AcClBrF (space group R3m) was studied in ML-r2SCAN+rVV10, where its hole effective mass equals 2.39 m_e.

Fr₂NpCl₆ (space group Fm3̄m) was studied in ML-r2SCAN+rVV10, where its hole effective mass equals 19.4 m_e.

Al₉As₈N (space group P1) was studied in ML-r²SCAN, where its hole effective mass equals 0.60 m_e.

BaGe(PO₄)₂ (space group C2/c) was studied in ML-r²SCAN, where its hole effective mass equals 2.91 m_e.

Within ML-r²SCAN, Li₂CaNiS₃ (space group R3m) is found to have a hole effective mass of 1.84 m_e.

Within ML-r²SCAN, PbTe₈Se₇O₃₂ (space group P1) is found to have a hole effective mass of 5.4 m_e.

Ba(AsF₆)₂ (space group P1) was studied in ML-r2SCAN+rVV10, where its hole effective mass equals 26.9 m_e.

Ca₂Bi₂O₇ (space group Imma) was studied in ML-HSE06 with spin-orbit coupling where it matters, averaged at 300 K, over all directions, where its direction-averaged hole mass from HSE06 equals 2.44 m_e.

Cs₄Rb₄Ce₄S₉O₃ (space group C2/c) was studied in ML-r2SCAN+rVV10, where its hole effective mass equals 6.0 m_e.

Na₂TaAlCu₂S₆ (space group P1) was studied in ML-r²SCAN, where its hole effective mass equals 2.41 m_e.

Within ML-r2SCAN+rVV10, CsRbCdBr₄ (space group I4mm) is found to have a hole effective mass of 1.60 m_e.

Li2Mg3Cr5F30 (space group Ima2) was studied in ML-r2SCAN+U, where its hole effective mass equals 23.1 m_e.

Bi₄HgSe₇ (space group C2/m) was studied in ML-HSE06 with spin-orbit coupling where it matters, averaged at 300 K, where its direction-averaged hole mass from HSE06 equals 0.53 m_e.

Pb₂MnWO₆ (space group P1) was studied in ML-r2SCAN+U, where its hole effective mass equals 2.94 m_e.

CsTlCeCl₆ (space group P3̄1c) was studied in ML-r2SCAN+rVV10, where its hole effective mass equals 9.9 m_e.

SnMgMnF₆ (space group P3̄1c) was studied in ML-r2SCAN+U+rVV10, where its hole effective mass equals 2.11 m_e.

Ba₂Cu₂PoSeF₂ (space group P4mm) was studied in ML-r²SCAN, where its hole effective mass equals 0.69 m_e.

Within ML-r2SCAN+rVV10, C₈H₄Cu₂IN₅ (space group Pmn2₁) is found to have a hole effective mass of 3.8 m_e.

Within ML-r²SCAN, LuHS (space group P-6m2) is found to have a hole effective mass of 0.277 m_e.

Within ML-r2SCAN+rVV10, C₁₄H₁₀N₂O₄S (space group P2₁/c) is found to have a hole effective mass of 7.9 m_e.

GaNbO₄ (space group I4₁/a) was studied in ML-r²SCAN, where its hole effective mass equals 2.86 m_e.

Within ML-r²SCAN, Sr₆AcBiIr₂O₁₂ (space group P1̄) is found to have a hole effective mass of 4.0 m_e.

CuFeHBr3 (space group P1) was studied in ML-r2SCAN+rVV10, where its hole effective mass equals 7.4 m_e.

YAlN₂ (space group Pmc2₁) was studied in ML-r²SCAN, where its hole effective mass equals 1.27 m_e.